These calculated values have been blurred a little, so none is exact.

We consider the hydrogen interstitial at the interface between In0.5Al0.5As and the In0.5Ga0.5As(001) substrate (1.44×10¹⁴ atoms/cm²), for which the approximate HSE06 segregation energy from bulk In0.5Ga0.5As is about 0.01 eV.
The segregation energy from bulk In0.5Al0.5P for Fe substituting for Al, Ga or In at the In0.5Al0.5P/In0.5Ga0.5P(001) interface (1.55×10¹⁴ atoms/cm²), according to approximate r2SCAN, is about -0.1 eV.
What does approximate HSE06 give for the segregation energy from bulk Si0.5Ge0.5 of substitutional Bi on Ge or Si sites at the Si0.5Ge0.5/Si(110) interface (1.19×10¹⁴ atoms/cm²) (remark: the alloy is an ordered stand-in)? about -0.05 eV.
The approximate r2SCAN number for the segregation energy from bulk Si0.5Ge0.5 of O (interstitial) at the boundary between the Si0.5Ge0.5 layer and the underlying Si(110) (1.19×10¹⁴ atoms/cm²) (remark: the alloy is an ordered stand-in) is 0.09 eV.
The energy of segregation from the silicon interior to the interface that approximate r2SCAN assigns to H (interstitial) at the boundary between the Si0.5Ge0.5 layer and the underlying Si(001) (0.84×10¹⁴ atoms/cm²) (remark: the alloy is an ordered stand-in) is 0.07 eV.
The value we adopt for the approximate HSE06 segregation energy from bulk AlN of the fluorine interstitial at the interface between AlN and the GaN(0001) substrate (2.85×10¹⁴ atoms/cm²) is about 0.32 eV.
When scandium sitting on aluminum or gallium sites where the Al0.5Ga0.5As layer meets the underlying GaAs(001) (1.56×10¹⁴ atoms/cm²) is treated with approximate HSE06, the segregation energy from bulk Al0.5Ga0.5As is 0.01 eV.
Next is Mg in place of Ge or Si at the interface of Ge on Si(110) (0.8×10¹⁴ per cm²), where approximate r2SCAN puts the energy of segregation from the silicon interior to the interface at about -1.04 eV.
The approximate r2SCAN segregation energy from bulk Si0.25Ge0.75 for H as an interstitial at the interface of Ge on Si0.25Ge0.75(001) (1.59×10¹⁴ per cm²) (remark: the alloy is an ordered stand-in) is 0.1 eV.
In the approximate r2SCAN description of oxygen occupying the nitrogen site at the boundary between the Al0.25Ga0.75N layer and the underlying GaN(0001) (2.85×10¹⁴ atoms/cm²), the segregation energy from bulk Al0.25Ga0.75N is 0.01 eV.
